Estimated by a model fitted to DFT

ML-predicted r²SCAN+rVV10 run on tetragonal Gd2BiO2 (101) on top of trigonal PtTe2 (0001) finished: work of interfacial separation = 0.77 J m-2
ML-predicted r²SCAN+rVV10 run on C2/m Hf2Te(100) on R-3m NaLuS2(0001) (remark: this method failed a lab check: work of separation) finished: work of interfacial separation = 0.5 J m-2